# Neural-network predictions

- GdSc3O6 (gadolinium scandium oxide) [No. 148]: ML-r2SCAN total infrared intensity 10371 km/mol
- Mg10Hf3O14F4 [No. 98]: ML-r2SCAN total infrared intensity 19566 km/mol
- CaAl2Se4 (calcium aluminum selenide) [No. 66]: ML-r2SCAN+rVV10 and r2SCAN total infrared intensity 2344 km/mol
- MgBeSi2P4 [No. 82]: ML-r2SCAN total infrared intensity 3579 km/mol
- Bi2CrAsO6 [No. 146]: ML-PBEsol+U total infrared intensity 10521 km/mol
- Mg7SiN6 [No. 72]: ML-r2SCAN total infrared intensity 13095 km/mol
- RbScTe2 (rubidium scandium telluride) [No. 194]: ML-r2SCAN+rVV10 and r2SCAN total infrared intensity 1178 km/mol
- Ca3Os7C6N14O18 [P-1]: ML-r2SCAN total infrared intensity 26851 km/mol
- CsLaS2 (cesium lanthanum sulfide) [No. 166]: ML-r2SCAN+rVV10 and r2SCAN total infrared intensity 1573 km/mol
- MgAl10O16 (magnesium aluminum oxide) [No. 160]: ML-r2SCAN total infrared intensity 20325 km/mol
- Na2MnCo2Ag2F13 [No. 62]: ML-r2SCAN+U and HSE06 total infrared intensity 4745 km/mol
- RaAg2ZrS4 (radium silver zirconium sulfide) [No. 4]: ML-r2SCAN+rVV10 and r2SCAN total infrared intensity 2207 km/mol
- BaCdSiTe4 [No. 111]: ML-r2SCAN+rVV10 and r2SCAN total infrared intensity 1272 km/mol
- MgTeO4 [No. 12]: ML-r2SCAN total infrared intensity 3673 km/mol
- Al2In2Ag9Sb3S13 [No. 11]: ML-r2SCAN total infrared intensity 7332 km/mol
- Ac2PdSiO6 [No. 14]: ML-r2SCAN total infrared intensity 8994 km/mol